# Learned estimates of DFT results for materials that may not exist (not first-principles results)

When Nb4O25Y10 (Pm, monoclinic) is calculated with ML-r2SCAN shifted to the HSE06 gap, the onset of direct absorption at 1 per μm is 4.67 eV. We ran ML-r2SCAN+U shifted to the HSE06 gap on F10FePaZn (R-3, rhombohedral) and found that its refractive index at long wavelengths is 1.540. When Hf2Mo2Pt (P4/mbm, tetragonal) is calculated with ML-r2SCAN, the resistivity times mean free path is 15.0 ×10⁻¹⁶ Ω m². We ran ML-r2SCAN+rVV10 with HSE06 band edges on the H_i defect in ordered SiSe0.5S1.5 (Cm, monoclinic) (in the growth that favours it most) (remark: further charges may be stable) and found that its formation energy with Fermi level at valence band top (charge -1) is 4.17 eV. We ran ML-r2SCAN on Ge3LaSr12 (P4/mmm, tetragonal) and found that its states at Fermi level is 0.488 per eV per atom. We ran ML-r2SCAN+rVV10 shifted to the HSE06 gap on K2P2S6 (Immm, orthorhombic) and found that its refractive index at 589 nm (along c) is 2.27. We ran ML-r2SCAN+rVV10 on N15H20S3 (P-1) and found that its cohesive energy is 3.54 eV/atom. When Ca2Cu3RuZn4 (P-4m2) is calculated with ML-r2SCAN, the log moment slope with log volume is 2.14. When RhTm3Zn2 (P-3m1, trigonal) is calculated with ML-r2SCAN (remark: 4f moments left out), the magnetic moment is 0.000 μB per atom. When Cu6In9Pt12Sn2Zr6 (I4/mmm, tetragonal) is calculated with ML-r2SCAN, the states at Fermi level with spin-orbit coupling is 0.340 per eV per atom. We ran ML-r2SCAN on CCoHf2Ni (P4/mmm, tetragonal) and found that its highest plasma frequency is 3.89 eV. When Cs2HfMnO9Sb2 (P-1, triclinic) is calculated with ML-r2SCAN and r2SCAN+rVV10, the highest polar longitudinal frequency is 809 cm-1.